Within ML-HSE06 hybrid DFT, Ba3In(AsO4)3 (R3c) is found to have a predicted E$_g$ of 4.82 eV.
Within ML-HSE06 hybrid DFT, monoclinic HfNa$_2$Si$_4$O$_{11}$ (No. 15) is found to have a predicted E$_g$ of 6.81 eV.
Within ML-HSE06 hybrid DFT, zircosulfate (Zr(SO$_4$)$_2$·4H$_2$O) is found to have a predicted E$_g$ of 6.00 eV.
TiCrRhGa (F-43m) was studied in ML-HSE06 hybrid DFT, where its predicted E$_g$ equals 0.00 eV.
Within ML-HSE06 hybrid DFT, trigonal MgBa$_2$H$_6$ (No. 164) is found to have a predicted E$_g$ of 3.68 eV.
CsAgCdBr4 (P21/m) was studied in ML-HSE06 hybrid DFT, where its predicted E$_g$ equals 3.47 eV.
tetragonal PbTi$_{24}$Si$_7$O$_{64}$ (No. 111) was studied in ML-HSE06 hybrid DFT, where its predicted E$_g$ equals 3.63 eV.
monoclinic VCrLa$_2$S$_6$ (No. 14) was studied in ML-HSE06 hybrid DFT, where its predicted E$_g$ equals 1.47 eV.
Ba5SnI4 (I4/m) was studied in ML-HSE06 hybrid DFT, where its predicted E$_g$ equals 0.00 eV.
Within ML-HSE06 hybrid DFT, orthorhombic Ni$_2$La$_2$O$_5$ (No. 62) is found to have a predicted E$_g$ of 3.30 eV.
Within ML-HSE06 hybrid DFT, orthorhombic Cr$_2$Mg$_2$S$_5$ (No. 21) is found to have a predicted E$_g$ of 2.10 eV.
monoclinic BeSi$_6$Bi$_4$O$_{19}$ (No. 8) was studied in ML-HSE06 hybrid DFT, where its predicted E$_g$ equals 4.71 eV.
hexagonal MnBi$_4$S$_7$ (No. 187) was studied in ML-HSE06 hybrid DFT, where its predicted E$_g$ equals 1.35 eV.
monoclinic LaNpBr$_6$ (No. 5) was studied in ML-HSE06 hybrid DFT, where its predicted E$_g$ equals 3.62 eV.
Within ML-HSE06 hybrid DFT, monoclinic PaAlBr$_6$Cl$_2$ (No. 5) is found to have a predicted E$_g$ of 3.31 eV.
AgPd2Se3 (P-3m1) was studied in ML-HSE06 hybrid DFT, where its predicted E$_g$ equals 0.22 eV.